Surrogate-model predictions

GaP, Se in interstitial configuration [-2], zinc-blende; ML-estimated r2SCAN; activation energy for migration: 1.1 eV